Neural-network predictions for known or invented materials (not calculations):

formula  method  remark  W_sep [J/m^2]
Cu3Au(111)/Zr-terminated orthorhombic perovskite-type SrZrO3(010) stack  ML-r2SCAN+rVV10  this method failed a lab check  1.11
CuPd(110)/C(111) (diamond type) stack  ML-r2SCAN+rVV10  this method failed a lab check  1.79
In(101) on La-ended La2SiO5(010) (X1 oxyorthosilicate structure)  ML-r2SCAN+rVV10  this method failed a lab check  0.62
Bi(0001)/olivine-type BeAl2O4(101) stack  ML-r2SCAN+rVV10  this method failed a lab check  0.38